# Surrogate-model predictions for known or invented materials (not calculations)

amorphous Co74Zr9Ni17; ML-r²SCAN (remark: a learned potential made the glass; the modulus is about 15% above a fully relaxed glass's); Young's modulus of elasticity: 147 GPa
SrAsPH4O8 in P4bm, tetragonal; ML-r2SCAN+rVV10; formation energy from the elements: -1.85 eV atom⁻¹
A15 W, barium dissolved at low concentration; ML-r²SCAN; solution energy relative to the elemental solute: 7.35 eV
monoclinic Nb2Se(001) grown on monoclinic ZnSiO3(100); ML-r2SCAN+rVV10 (remark: this method failed a lab check); work of separation per unit area: 1.20 J/m²
Ba4Ir3O10 in Cmce, neutral O vacancy, O-rich; ML-r²SCAN; E_f: 3.01 eV
BeHf2B3 in Cm, monoclinic; ML-r²SCAN; predicted bandgap energy: 0.00 eV
cubic LiCl(100)/cubic PbTiO3(100); ML-r2SCAN+rVV10 with HSE06 band edges; barrier height for holes going from LiCl to PbTiO3: -0.86 eV
Ca(111) coating on Fe2P-structured Pd2Si(11−21); ML-r2SCAN+rVV10 (remark: this method failed a lab check); interface separation energy: 2.47 J/m²
amorphous HfO2–P2O5 (70.1 mol% HfO2, 29.9 mol% P2O5); ML-r2SCAN+rVV10 (remark: a learned potential made the glass); mass density: 5.63 g/cc
monolayer MoS2 on Ni(100); ML-r2SCAN+rVV10; work of adhesion W_adh for rigid separation: 1.78 J/m²
Zn4ScLa in P6/mmm, hexagonal; ML-r²SCAN; shear modulus G: 45.0 GPa
In0.125Al0.875N/In0.1875Al0.375Ga0.4375N on Al0.1875Ga0.8125N(10−10); ML-HSE06 + spin-orbit coupling (remark: this method failed a lab check); barrier height for electrons going from In0.125Al0.875N to In0.1875Al0.375Ga0.4375N: -0.64 eV
amorphous Ta2O5–WO3–PbO (39.9 mol% Ta2O5, 37.8 mol% WO3, 22.4 mol% PbO); ML-r2SCAN+rVV10 (remark: a learned potential made the glass); Young's modulus of elasticity: 55 GPa
SnF2·2H2O in P21/c; ML-r2SCAN+rVV10; effective hole mass: 3.10 m_e
amorphous Ge24As18Se58 (at.%); ML-r2SCAN+rVV10 (remark: a learned potential made the glass); mass density: 4.30 g/cc
IrSe2 in Pnma, orthorhombic, (101) slab; ML-r2SCAN+rVV10; vacuum work function: 5.37 eV